Formula  Symmetry  Method  Result
Hf3PtS3Se8  I-42m  an ML model of an optimally tuned hybrid with spin-orbit coupling  predicted VBM–CBM gap 0.97 eV
Si6TiW2(010) slab  C222  ML-r2SCAN  workfunction 4.18 eV